According to ML-HSE06, Ni2MgTe3 (space group C2/m) has an estimated bandgap of 0.00 eV.
At the ML-HSE06 level, monoclinic FrBaSbS4 (space group P21/m) shows an estimated bandgap of 3.04 eV.
According to ML-HSE06, Rb2MnSe2 (space group Ibam) has an estimated bandgap of 3.15 eV.
At the ML-G0W0 with spin-orbit coupling level, Ca3MgHf3TiO12 (space group P41) shows an estimated bandgap of 5.73 eV.
According to ML-HSE06, tetragonal Tl3Cd2Br2Cl5 (space group I4/mmm) has an estimated bandgap of 3.83 eV.
At the ML-HSE06+D3 level, tetragonal Mg2Be3S5 (space group I41/acd) shows an estimated bandgap of 4.03 eV.
At the ML-HSE06 level, monoclinic NaAu3Hf2O6 (space group C2/m) shows an estimated bandgap of 2.85 eV.
According to ML-DD-RSH-CAM with spin-orbit coupling, orthorhombic NH4In4Br5 (space group Cmm2) has an estimated bandgap of 2.24 eV.
According to ML-HSE06, orthorhombic Hf3AlInBi5 (space group Cmcm) has an estimated bandgap of 0.00 eV.
According to ML-HSE06, orthorhombic PdCa8Ga7Sb16 (space group Fmm2) has an estimated bandgap of 0.00 eV.
At the ML-HSE06 level, BaAg5Se4 (space group P4222) shows an estimated bandgap of 0.00 eV.
At the ML-HSE06 level, Zr10TaSe6S12 (space group R-3) shows an estimated bandgap of 0.00 eV.
According to ML-HSE06, hexagonal Zr6ON5 (space group P63/mcm) has an estimated bandgap of 0.00 eV.
According to ML-HSE06, monoclinic Cu(YbF4)F2 (space group P21/c) has an estimated bandgap of 3.71 eV.
At the ML-HSE06 level, tetragonal LiRuF5 (space group I41/a) shows an estimated bandgap of 2.68 eV.
At the ML-HSE06 level, trigonal Mg3Nb4O12F2 (space group P3) shows an estimated bandgap of 4.96 eV.
At the ML-HSE06 level, tetragonal KBaVS4 (space group I-4) shows an estimated bandgap of 2.33 eV.
According to ML-HSE06, HgSb2 (space group Pna21) has an estimated bandgap of 0.81 eV.
According to ML-HSE06, tetragonal MgHgMo2O8 (space group I-4) has an estimated bandgap of 3.58 eV.
At the ML model of an optimally tuned hybrid level, Cr2GeO8 (space group C2/m) shows an estimated bandgap of 3.60 eV.
At the ML-HSE06 level, trigonal Tm7P3S6 (space group P-31m) (remark: 4f levels left out) shows an estimated bandgap of 1.01 eV.
At the ML-HSE06 level, SrNdGaO4 (space group Aem2) (remark: 4f levels left out) shows an estimated bandgap of 5.10 eV.
According to ML-HSE06, KBaTiTaO6 (space group R3m) has an estimated bandgap of 3.63 eV.
At the ML-DD-r²SCANH with spin-orbit coupling level, monoclinic SrCaGdRhO6 (space group Pc) shows an estimated bandgap of 1.57 eV.
According to ML-DD-RSH-CAM with spin-orbit coupling, Ba3Ca9W4N16 (space group Fmm2) has an estimated bandgap of 3.59 eV.
According to ML-HSE06, rhombohedral MgNiGe3O8 (space group R-3m) has an estimated bandgap of 4.50 eV.
According to ML-HSE06, monoclinic Ga2GeB2O8 (space group P21/c) has an estimated bandgap of 5.50 eV.
At the ML-HSE06 level, monoclinic BaTi(AsO4)2 (space group C2/m) shows an estimated bandgap of 4.34 eV.
At the ML-HSE06 level, cubic O3Co2Pt (space group Fd-3m) shows an estimated bandgap of 1.26 eV.
At the ML-HSE06 level, monoclinic Sr2ScMnO6 (space group C2/m) shows an estimated bandgap of 0.00 eV.
According to ML-DD-r²SCANH with spin-orbit coupling, Mg2CdZn2Se5 (space group I-4m2) has an estimated bandgap of 3.02 eV.
According to ML-HSE06, Ba3CaHfZr3F24 (space group P21/c) has an estimated bandgap of 8.48 eV.